Machine-learning estimates, not calculations

ML-estimated r2SCAN+rVV10 gives TiAl(001)/Pm(0001) a W_sep of 2.84 J/m2.
ML-estimated r2SCAN+rVV10 predicts that Nb3S4(10-10)/NbB(010) has a W_sep of 3.02 J/m2.
ML-estimated r2SCAN+rVV10 predicts that Pnma SrRuO3(010) on Pm-3m SrMg(100) has a W_sep of 3.84 J/m2.
ML-estimated r2SCAN+rVV10 gives Fm-3m YN(100) on Pnma Ca2Si(001) a W_sep of 0.94 J/m2.
ML-estimated r2SCAN+rVV10 predicts that Li2O(111)/hexagonal BN(0001) has a W_sep of 0.29 J/m2.
ML-estimated r2SCAN+rVV10 predicts that Pm-3m TmAu(110) on Fddd TiGe2(010) has a W_sep of 2.25 J/m2.
ML-estimated r2SCAN+rVV10 predicts that CrO2(101)/Ti2InN(0001) has a W_sep of 5.5 J/m2.
ML-estimated r2SCAN+rVV10 gives ZnSe(111)A/TlBiTe2(0001) a W_sep of 0.29 J/m2.
ML-estimated r2SCAN+rVV10 predicts that CuAu3(110)/K2O(111) (remark: this method failed a lab check: work of separation) has a W_sep of 0.93 J/m2.
ML-estimated r2SCAN+rVV10 gives CoPt(001)/Pr(0001) a W_sep of 4.07 J/m2.
ML-estimated r2SCAN+rVV10 predicts that Pt(111)/Ta2Ni(101) has a W_sep of 5.91 J/m2.
ML-estimated r2SCAN+rVV10 gives Si2N2O(100)/Li2CN2(101) a W_sep of 2.34 J/m2.
ML-estimated r2SCAN+rVV10 predicts that NbP(101)/CuScO2(10-10) (remark: this method failed a lab check: work of separation) has a W_sep of 1.42 J/m2.
ML-estimated r2SCAN+rVV10 gives P63/m Nb3Se4(10-10) on P63mc ZnO(10-10) (remark: this method failed a lab check: work of separation) a W_sep of 1.25 J/m2.
ML-estimated r2SCAN+rVV10 predicts that Fe(110)/NaYS2(10-14) (remark: this method failed a lab check: work of separation) has a W_sep of 1.39 J/m2.
ML-estimated r2SCAN+rVV10 gives NbPd3(001)/MnIr(112) a W_sep of 4.41 J/m2.